Surrogate-model predictions

With estimated HSE, we obtain for a pair made of B on the Hf site and Mo on the Hf site (B_Hf–Mo_Hf) in monoclinic HfO2 [#14] (remark: shallow levels aren't counted) a (2-/3-) CTL below the CBM of 0.45 eV.